Rough figures, taken from calculations and perturbed at random.

Approximate hybrid DFT (HSE06) metastable (3−/2−) level relative to the valence band maximum for a calcium–magnesium defect pair (Ca_Hf–Mg_Hf) in monoclinic hafnia (P21/c) (remark: the host may rearrange around Ca_Hf–Mg_Hf(-2)): about 2.4 eV.
The approximate DFT (r2SCAN) energy to transfer the dopant from the InAs interior to the interface for interstitial Cl at the InAs/GaSb(001) interface (at a coverage of 1.33 × 10¹⁴ atoms cm⁻²) is about -0.25 eV.
Property: E(interstitial at interface) − E(main interface site); system: Li as an interstitial at the interface of Ge on Si(111) (1.95×10¹⁴ per cm²); approximate hybrid DFT (HSE06) value: about -0.09 eV.
Modelling a scandium–yttrium defect pair (Sc_Hf–Y_Zr) in HZO (HfZrO4) (Pc, long-range-ordered alloy) (remark: the host may rearrange around Sc_Hf–Y_Zr(+1)) with approximate hybrid DFT (HSE06), one finds that the (0/1+) level relative to the valence band maximum is about 1.08 eV.
The approximate r²SCAN with HSE06 band edges functional places the hole injection barrier for the Si(001)–α-FeSi2 interface, with Zr segregation (remark: this method failed its lab check) at about 0.4 eV.
The short answer is that the approximate r²SCAN+rVV10 with HSE06 band edges barrier height for holes going from the film to the substrate for a film of chalcopyrite AgGaTe2(101) on trigonal Si3N4(10-10) is 1.4 eV.
The predicted complex binding energy (neutral pair from neutral constituents, positive means attraction) for a calcium–calcium defect pair (Ca_Y–Ca_Y) in cubic yttria, using approximate hybrid DFT (HSE06), is about 0.34 eV.
[approximate hybrid DFT (HSE06)] The (2−/0) level's depth below the conduction band minimum for N on O's site next to Y on Hf's site in HfZrO4 (Pc, an ordered alloy) is about 3.21 eV.
Turning to substitutional Sn on Si site 2 (4 Si neighbors) in layer 4 of the a-Ti0.33(Si,Ge)0.67/Si0.5Ge0.5 contact (sample 3), the approximate r²SCAN (VASP, relaxed, force limit: 0.01, spin orbit: False) segregation energy ΔE_seg vs. bulk amounts to about 0.1 eV.
If approximate DFT (r2SCAN) is used for In in place of Ge or Si at the interface of Si0.5Ge0.5 on Si(111) (1.95×10¹⁴ per cm²) (remark: the alloy is an ordered stand-in), the resulting solute energy relative to the main interface site (substituted for Ge, second atomic layer on the Si0.5Ge0.5 side) is about 0.05 eV.
The approximate DFT (r2SCAN) prediction for the migration energy (Em) for three-dimensional transport of vacancy-assisted diffusion of substitutional titanium on silver sites in fcc elemental silver is about 0.57 eV.
Approximate hybrid DFT (HSE06) shift in band alignment of In0.5Al0.5P with respect to In0.5Ga0.5P for H as an interstitial at the interface of In0.5Al0.5P on In0.5Ga0.5P(001) (1.55×10¹⁴ per cm²): -0.05 eV.
Turning to Mn in place of Ga or In at the interface of In0.5Ga0.5P on GaAs(001) (1.56×10¹⁴ per cm²), the approximate hybrid DFT (HSE06) partitioning energy (bulk In0.5Ga0.5P minus bulk GaAs) amounts to about -0.1 eV.
At the approximate DFT (r2SCAN) level, the ΔE_seg per defect for the Ru (10-12) grain boundary with O segregated to interstitial sites 1 and 2 is -1.7 eV.
